Sr2Ga2SiO7 [P21] / ML-DFT-r2SCAN / vibrational Helmholtz free energy at 200 K: 59.6 meV/atom
Mn3ScS3 [P63/m] / ML-r2SCAN+rVV10 / vibrational Helmholtz free energy at 200 K: 19.3 meV/atom
monoclinic Ta₂Te₃ [C2/m, #12] / ML-r2SCAN+rVV10 / vibrational Helmholtz free energy at 200 K: -7.4 meV/atom
La3MoO6 [R-3] / ML-r2SCAN+U / vibrational Helmholtz free energy at 200 K: 37.6 meV/atom
cubic Ga₂NTa₃ [P4₁32, #213] / ML-DFT-r2SCAN / vibrational Helmholtz free energy at 200 K: 22.5 meV/atom
monoclinic MnNd₂S₆Zr [P2₁/c, #14] / ML-DFT-r2SCAN / vibrational Helmholtz free energy at 200 K: 13.0 meV/atom
Bi4Te3Se3 [Cm] / ML-r2SCAN+rVV10 / vibrational Helmholtz free energy at 200 K: -26.3 meV/atom
orthorhombic Ag₅Mg₂Y [Immm, #71] / ML-DFT-r2SCAN / vibrational Helmholtz free energy at 200 K: -9.1 meV/atom